# Learned estimates of DFT results (not simulated directly)

1. CaSi2O5 (#62), O vacancy (V(O)), in the growth regime where the defect forms most readily: ML-r2SCAN with HSE06 band edges (remark: further charges may be stable) ΔHf (EF = E_VBM + Eg/2) 1.02 eV
2. Ni3Al4O9 (P-1), Ni vacancy, in the growth that favours it most: ML-r2SCAN with HSE06 band edges (remark: further charges may be stable) ΔHf (EF = E_VBM + Eg/2) 0.46 eV
3. YAgSe2 (#19), N substituting for Se (N(Se)), in the growth regime where the defect forms most readily: ML-r2SCAN with HSE06 band edges (remark: further charges may be stable) ΔHf (EF = E_VBM + Eg/2) 1.99 eV
4. Ca2Si3O8 (#12), O vacancy (V(O)), in the growth regime where the defect forms most readily: ML-r2SCAN with HSE06 band edges (remark: further charges may be stable) ΔHf (EF = E_VBM + Eg/2) 1.19 eV